Surrogate-model predictions

Formula  Symmetry  Case  Theory  Result
GeO2  -  +1 state of the N interstitial, α-quartz  ML-estimated r2SCAN  migration energy 1.36 eV
Si2N2O  Cmc21  interstitial Ag atoms in the +2 charge state, orthorhombic  ML-predicted r2SCAN  migration barrier 0.64 eV
zircon, ZrSiO4  -  interstitially diffusing Sb, q = +3  estimated r2SCAN  migration energy 1.53 eV
rhombohedral YOF  -  Zr_Y-V_Y pair in the -2 charge state  ML-r2SCAN  migration barrier 3.25 eV
zinc-blende ZnTe  -  Mn_Zn + V_Zn complex [-1]  ML-estimated r2SCAN  kinetic barrier to long-range diffusion 1.35 eV
CaF2  Fm-3m  interstitial Ga atoms in charge state +3, fluorite-type  ML-HSE06  kinetic barrier to long-range diffusion 1.83 eV
Al2O3  C2/m  interstitial Ta atom carrying total charge +4, θ-phase  surrogate HSE06  migration barrier 1.87 eV
AlAs  -  diffusing Br interstitials with charge -1, zinc-blende  ML-r2SCAN  diffusion barrier 1.11 eV
3C-SiC  -  interstitial I in the +1 charge state  ML-predicted HSE06  diffusion barrier 1.75 eV
GaAs  F-43m  Hf migration by the interstitial mechanism, zinc-blende, charge +2  estimated r2SCAN  kinetic barrier to long-range diffusion 1.62 eV
β-Si3N4  -  Br interstitial in charge state +3  estimated r2SCAN  kinetic barrier to long-range diffusion 0.54 eV
GaP  F-43m  Mo_Ga with a neighbouring V_Ga with charge -2, zinc-blende  ML-predicted r2SCAN  long-range migration barrier 2.38 eV
BeO  -  Te(i) [0], wurtzite  ML-estimated r2SCAN  migration energy 1.45 eV
ZnO  P63mc  vacancy-mediated lutetium diffusion, wurtzite, on Zn's site, paired with a vacancy of Zn, charge -1  estimated r2SCAN  energy barrier for diffusion (excluding formation) 1.37 eV
HfO2  P21/c  interstitial Pd atoms with charge +2, monoclinic  ML-estimated r2SCAN  energy barrier for diffusion (excluding formation) 3.73 eV
TiO2  -  Au in interstitial configuration carrying total charge +2, anatase  estimated r2SCAN  migration barrier 1.33 eV
BAs  F-43m  B-site Ni with an adjacent B vacancy, q = -2, zinc-blende  ML-estimated r2SCAN  hopping barrier for long-range diffusion 3.43 eV
CdTe  -  N interstitial, q = 0, zinc-blende  ML-predicted r2SCAN  activation energy for migration 0.84 eV
AlN  P63mc  interstitial Ta diffusion, wurtzite, charge +1  ML-predicted r2SCAN  rate-limiting migration barrier 1.77 eV
rock-salt TiN  -  In_N bound to a nearest-neighbour N vacancy  ML-estimated r2SCAN  kinetic barrier to long-range diffusion 3.71 eV
zinc-blende ZnS  -  Be_i in the 0 charge state  ML-HSE06  migration enthalpy 0.94 eV
zinc-blende ZnSe  -  Pd(i)^0  ML-estimated HSE06  migration barrier 0.47 eV
HfZrO4  Pc  interstitial N with charge +5, ordered ferroelectric  ML-estimated HSE06  migration enthalpy 1.24 eV
BN  -  interstitial Ru atom in the +3 charge state, zinc-blende  estimated r2SCAN  diffusion barrier 2.86 eV
ZrO2  -  mobile interstitial Bi in the +5 charge state, monoclinic  surrogate HSE06  migration enthalpy 2.26 eV
SnO2  -  Mo on interstitial sites in the +4 charge state, rutile  ML-predicted HSE06  diffusion barrier 1.68 eV